Machine-learning estimates, not calculations

1. CuGaSe$_{2}$ (110) on a cubic ZnS (110) substrate: estimated r2SCAN+rVV10 work of separation 1.18 J m⁻²
2. Pnnm FeAs2(010) on R-3m Al4C3(0001): estimated r2SCAN+rVV10 work of separation 0.58 J m⁻²
3. P63/mmc Ru(0001) on P3121 GaPO4(10-10): estimated r2SCAN+rVV10 (remark: this method failed a lab check: work of separation) work of separation 1.23 J m⁻²
4. R-3c FeBO3(10-14) on I4/mmm Ba2HfS4(001): estimated r2SCAN+rVV10 work of separation 0.6 J m⁻²